Approximate values from a learned model:

* silver mercury gallium sulfide (AgHg2GaS4) (space group I-42m, #121), tantalum substituting for gallium (Ta_Ga): ML-r2SCAN with HSE06 band edges (remark: further charges may be stable) (0/-) acceptor level above the valence band 1.61 eV